| compound | space group | theory | ρλ [×10⁻¹⁶ Ω m²] |
|---|---|---|---|
| tetragonal titanium gallium nitride (Ti₆Ga₂N) | I4/mmm | ML-r²SCAN | 24.8 |